Neural-network predictions for known or invented materials (not first-principles results).

We ran ML-r²SCAN on a (105)-oriented NbGa4 surface in I4/mmm and found that its work function is 4.27 eV.
When the calcium iodide (0001)/dicalcium silicide (001) heterojunction is calculated with ML-r²SCAN+rVV10 with HSE06 band edges, the valence offset (film less substrate) is -3.89 eV.
When CaPt3O9 in Cc is calculated with ML-r²SCAN+U, the bulk modulus is 119 GPa.
When strontium bismuth tantalate (100)/dinickel silicide (100) is calculated with ML-r²SCAN+rVV10 (remark: this method failed a lab check), the work of separation is 1.98 J/m².
When the interface of β-AlGaO3 with β-Ga2O3 on β-Al0.75Ga1.25O3(010) is calculated with an ML model of a dielectric-dependent hybrid with spin–orbit coupling (remark: this method failed a lab check), the electron barrier from the first layer into the second is -1.14 eV.
We ran ML-r²SCAN on the (210) surface of Pd3Ag2Se in P4132 and found that its work function is 4.66 eV.
We ran an ML model of a dielectric-dependent hybrid with spin–orbit coupling on the interface of strontium hafnate with bismuth scandate on BaTiO3(001) (remark: this method failed a lab check) and found that its electron barrier from the first layer into the second is -1.51 eV.
We ran ML-r²SCAN on Zn2TeO5 in C2/c and found that its hole mass is 2.48 m_e.